These calculated values have been blurred a little, so none is exact.

The valence band step from the top layer to the bottom layer for the 2D heterostructure Sb2Te2Se/molybdenum disulfide (remark: this method failed a lab check: barrier for holes), according to approximate r2SCAN+rVV10 with HSE06 band edges, is about -1.2 eV.
In approximate r2SCAN+rVV10 with HSE06 band edges, the valence band step from the top layer to the bottom layer associated with the 2D heterostructure MoTeSe/zirconium disulfide (remark: this method failed a lab check: barrier for holes) is -0.90 eV.
Going by approximate r2SCAN+rVV10, the work of separation per unit area for Pnnm PtO2(010) on Fm-3m CaF2(110) should be 0.2 J/m^2.
Note that the approximate r²SCAN E_seg (from bulk Si) for the Cu interstitial at the interface between Si0.5Ge0.5 and the Si(110) substrate (sheet concentration of 1.19×10¹⁴ atoms/cm²) (remark: the alloy is an ordered stand-in) is about 0.00 eV.
According to approximate PBE0, the ε(0/2+) − E_v for C on Al's site next to interstitial H in α-Al2O3 (R-3c) (remark: C_Al–H_i(+2) may not be converged) equals 4.1 eV.
Note on Co hopping between interstitial positions in zincblende zinc sulfide (doubly positive, unpaired electrons: 3): migration barrier for 3D diffusion with approximate r²SCAN is 0.53 eV.
Next is I solute in Mo at 600 K, where approximate r²SCAN puts the GB segregation free energy at -1.64 eV.
Method: approximate HSE; property: E_seg (from bulk Si); structure: the Si0.5Ge0.5/Si(110) heterojunction with Pb on an interfacial Ge or Si site (sheet concentration of 1.19×10¹⁴ atoms/cm²) (remark: the alloy is an ordered stand-in); value: about 0.01 eV.
With the approximate HSE functional, the binding energy E_b for neutral pair from neutral constituents (positive = bound) for B on Si's site next to C on N's site in Si2N2O (Cmc21) (remark: B_Si–C_N can rearrange into a lower defect) works out to about 0.8 eV.
This section concerns potassium bromide (110) covered by lithium(110) (remark: this method failed a lab check: a work of adhesion's change between two substrates), whose interface separation energy in approximate r2SCAN+rVV10 is 0.63 J/m^2.
Modelling interstitial F at the Al0.5Ga0.5As/GaAs(001) interface (sheet concentration of 1.56×10¹⁴ atoms/cm²) with approximate r²SCAN, one finds that the energy of an interstitial at the interface relative to the main interface site is about 0.0 eV.
